ML estimates for real and hypothetical materials (not calculations)

Q: What does ML-r2SCAN+SOC give for TmIn2B3O9 (P-31c) (remark: 4f levels left out)?
A: The r2SCAN gap with SOC is 4.15 eV.

Task: estimate the ML-DFT (r2SCAN) result for the Ta-Hf-Ru compound Ta4Hf2Ru7 (R-3m).
Answer: abs(P(E_F)) 11.5 %

Task: estimate the ML-r2SCAN+rVV10 with HSE06 band edges result for wurtzite-stannite Cu2MgSiSe4 (010) covered by tetragonal MgF2 (101).
Answer: E_c(MgF2) - E_c(Cu2MgSiSe4) 2.30 eV

Task: estimate the ML-DFT (r2SCAN) result for TlAsH6 (R-3).
Answer: linear pressure coefficient of E_g -189 meV/GPa

Q: What does ML-r2SCAN+rVV10 give for NpSnSe3 (neptunium tin selenide) (P21/m)?
A: The width of the hyperbolic region is 0.000 eV.

Task: estimate the ML-hybrid DFT (HSE06) result for Zn2Ge12Bi4Te9S11 (P-1).
Answer: estimated minimum vertical gap between the valence and conduction bands 1.11 eV

Task: estimate the ML-DFT (r2SCAN) result for AgSr2Se3 (silver strontium selenide) (P-3m1).
Answer: optical dielectric constant (imaginary part, 633 nm) 0.8

Q: What does ML-DFT (r2SCAN) give for the Ca-In-Ag compound Ca3InAg (P-6m2)?
A: The σ_abs/V for a small spherical nanoparticle in water at λ = 700–1350 nm is 5.27 μm²/μm³.